{"formula": "yavapaiite-type BaHf(PO4)2", "case": "antimony-on-oxygen substitution", "xc": "ML-HSE06", "remark": "further charges may be stable", "(0/1-) level relative to the valence band maximum [eV]": 4.0}
{"formula": "RbAgSe4", "sg": "P212121", "case": "bromine-on-selenium substitution", "xc": "ML-DD-RSH-CAM", "remark": "further charges may be stable", "(0/1-) level relative to the valence band maximum [eV]": 1.1}
{"formula": "Al2Zn4In2Cu2S11", "sg": "I-42m", "case": "sulfur vacancy", "xc": "ML-r2SCAN with HSE06 band edges", "remark": "further charges may be stable", "(0/1-) level relative to the valence band maximum [eV]": 2.2}
{"formula": "LaAl2As3", "sg": "Cc", "case": "arsenic on the lanthanum site", "xc": "ML-DD-RSH-CAM", "remark": "further charges may be stable", "(0/1-) level relative to the valence band maximum [eV]": 1.1}
{"formula": "Zn2SeS", "sg": "R3m", "case": "chlorine-on-sulfur substitution", "xc": "ML-r2SCAN with HSE06 band edges", "remark": "further charges may be stable", "(0/1-) level relative to the valence band maximum [eV]": 2.7}
{"formula": "Zn4P6N12O", "sg": "I-43m", "case": "nitrogen on the oxygen site", "xc": "ML-DD-RSH-CAM", "remark": "further charges may be stable", "(0/1-) level relative to the valence band maximum [eV]": 1.6}
{"formula": "yttrium(III) fluoride", "sg": "P63/m", "case": "oxygen-on-fluorine substitution", "xc": "ML-r2SCAN with HSE06 band edges", "remark": "further charges may be stable", "(0/1-) level relative to the valence band maximum [eV]": 4.3}
{"formula": "olivine-type Mg2GeS4", "case": "aluminum-on-germanium substitution", "xc": "ML-HSE06", "remark": "further charges may be stable", "(0/1-) level relative to the valence band maximum [eV]": 0.5}
{"formula": "YTiBiO5", "sg": "P31", "case": "magnesium-on-yttrium substitution", "xc": "ML-r2SCAN with HSE06 band edges", "remark": "further charges may be stable", "(0/1-) level relative to the valence band maximum [eV]": 0.9}
{"formula": "indium monoantimonide", "sg": "P63mc", "case": "nickel-on-antimony substitution", "xc": "ML-r2SCAN+rVV10 with HSE06 band edges", "remark": "further charges may be stable", "(0/1-) level relative to the valence band maximum [eV]": 0.1}
{"formula": "La2CuAlS5", "sg": "Cmc21", "case": "lanthanum on the copper site", "xc": "ML-r2SCAN with HSE06 band edges", "remark": "further charges may be stable", "(0/1-) level relative to the valence band maximum [eV]": 2.0}
{"formula": "Ag2CdGeTe3Se", "sg": "Cm", "case": "aluminum-on-germanium substitution", "xc": "ML-r2SCAN+rVV10 with HSE06 band edges", "remark": "further charges may be stable", "(0/1-) level relative to the valence band maximum [eV]": 0.0}
{"formula": "aluminium oxide", "sg": "Pna21", "case": "magnesium-on-aluminum substitution", "xc": "ML-DD-RSH-CAM", "remark": "further charges may be stable", "(0/1-) level relative to the valence band maximum [eV]": 2.5}
{"formula": "Mg2ZnSeS2", "sg": "Cmc21", "case": "Pd on Se's site", "xc": "ML-HSE06", "remark": "further charges may be stable", "(0/1-) level relative to the valence band maximum [eV]": 2.5}
{"formula": "calcium metavanadate", "sg": "P-31m", "case": "oxygen vacancy", "xc": "ML-r2SCAN with HSE06 band edges", "remark": "further charges may be stable", "(0/1-) level relative to the valence band maximum [eV]": 2.7}
{"formula": "Ti2Ir2BiAs", "sg": "Pm", "case": "carbon-on-arsenic substitution", "xc": "ML-HSE06", "remark": "further charges may be stable", "(0/1-) level relative to the valence band maximum [eV]": 0.2}
{"formula": "SrBiO2Cl", "sg": "Cmcm", "case": "oxygen on the chlorine site", "xc": "ML-r2SCAN with HSE06 band edges", "remark": "further charges may be stable", "(0/1-) level relative to the valence band maximum [eV]": 1.7}
{"formula": "YCuTeS", "sg": "P21/c", "case": "manganese-on-yttrium substitution", "xc": "ML-r2SCAN with HSE06 band edges", "remark": "further charges may be stable", "(0/1-) level relative to the valence band maximum [eV]": 0.1}
{"formula": "InAl3As4", "sg": "P-43m", "case": "Ga on In's site", "xc": "ML-r2SCAN with HSE06 band edges", "remark": "further charges may be stable", "(0/1-) level relative to the valence band maximum [eV]": 2.3}
{"formula": "SrLaInO4", "sg": "Pca21", "case": "manganese-on-indium substitution", "xc": "ML-r2SCAN with HSE06 band edges", "remark": "further charges may be stable", "(0/1-) level relative to the valence band maximum [eV]": 2.8}
{"formula": "Sr2Bi2O7", "sg": "Imma", "case": "carbon-on-bismuth substitution", "xc": "ML-r2SCAN with HSE06 band edges", "remark": "further charges may be stable", "(0/1-) level relative to the valence band maximum [eV]": 1.3}
{"formula": "Sr5Si2N6", "sg": "P212121", "case": "boron-on-silicon substitution", "xc": "ML-HSE06", "remark": "further charges may be stable", "(0/1-) level relative to the valence band maximum [eV]": 1.0}
{"formula": "aluminum orthotantalate", "sg": "I41md", "case": "tungsten-on-tantalum substitution", "xc": "ML-r2SCAN with HSE06 band edges", "remark": "further charges may be stable", "(0/1-) level relative to the valence band maximum [eV]": 4.2}
{"formula": "Zn3WN4", "sg": "Pmn21", "case": "carbon-on-nitrogen substitution", "xc": "ML-HSE06", "remark": "further charges may be stable", "(0/1-) level relative to the valence band maximum [eV]": 1.0}
{"formula": "cadmium germanium diphosphide", "sg": "I-42d", "case": "phosphorus vacancy", "xc": "ML-r2SCAN with HSE06 band edges", "remark": "further charges may be stable", "(0/1-) level relative to the valence band maximum [eV]": 0.7}
{"formula": "CdS", "sg": "F-43m", "case": "Fe on Cd's site", "xc": "ML-HSE06", "remark": "further charges may be stable", "(0/1-) level relative to the valence band maximum [eV]": 2.5}
{"formula": "Ga7AlSb8", "sg": "F-43m", "case": "tungsten-on-antimony substitution", "xc": "ML-r2SCAN+rVV10 with HSE06 band edges", "remark": "further charges may be stable", "(0/1-) level relative to the valence band maximum [eV]": 0.2}
{"formula": "Sr3InRhO6", "sg": "R-3c", "case": "carbon-on-oxygen substitution", "xc": "ML-r2SCAN with HSE06 band edges", "remark": "further charges may be stable", "(0/1-) level relative to the valence band maximum [eV]": 2.0}
{"formula": "Cu2BaGeTe3S", "sg": "Cm", "case": "barium vacancy", "xc": "ML-HSE06", "remark": "further charges may be stable", "(0/1-) level relative to the valence band maximum [eV]": 0.0}
{"formula": "SnGeO4", "sg": "Cmmm", "case": "nitrogen-on-oxygen substitution", "xc": "ML-HSE06", "remark": "further charges may be stable", "(0/1-) level relative to the valence band maximum [eV]": 2.3}
{"formula": "PbCu2S2", "sg": "P-3m1", "case": "native copper interstitial", "xc": "ML-r2SCAN with HSE06 band edges", "remark": "further charges may be stable", "(0/1-) level relative to the valence band maximum [eV]": 1.1}
{"formula": "scandium sesquiselenide", "sg": "C2/m", "case": "arsenic-on-selenium substitution", "xc": "ML-HSE06", "remark": "further charges may be stable", "(0/1-) level relative to the valence band maximum [eV]": 0.4}